Predictions of a model fitted to DFT for known or invented materials (not calculations).

Within ML-r²SCAN+rVV10, a (101) slab of Sc3CoS (space group Pnma) is found to have a work function of 3.3 eV. Within ML-r2SCAN meta-GGA, a (110) slab of IrTc4BeSi2 (space group I4/mcm) is found to have a work function of 4.8 eV. Within ML-r2SCAN meta-GGA, a (001) slab of Ag3Zn3Ga2 (space group C2/m) is found to have a work function of 4.3 eV. Within ML-r²SCAN+rVV10, a (01-12) slab of AuNb4Te8 (space group R-3m) is found to have a work function of 4.9 eV. The (01-15) surface of BaCo (space group R-3m) was studied in ML-r2SCAN meta-GGA, where its work function equals 2.4 eV. The (21-34) surface of Ni2AsP (space group R-3) was studied in ML-r2SCAN meta-GGA, where its work function equals 5.0 eV. Within ML-r2SCAN meta-GGA, a (001) slab of ZrTi3Zn (space group Cmcm) is found to have a work function of 4.0 eV. Within ML-r2SCAN meta-GGA, a (110) slab of Si3Co2N (space group P4_132) is found to have a work function of 4.8 eV. A (102) slab of TaMoB2 (space group Amm2) was studied in ML-r2SCAN meta-GGA, where its work function equals 4.5 eV. Within ML-r2SCAN meta-GGA, a (105) slab of Zr3Si8 (space group Immm) is found to have a work function of 4.3 eV. Within ML-r2SCAN meta-GGA, a (110) slab of ordered Ta2.5Nb2.5Mo (space group C2/m) is found to have a work function of 3.9 eV. Within ML-r2SCAN meta-GGA, a (101) slab of Y4Te3 (space group Cmmm) is found to have a work function of 3.0 eV.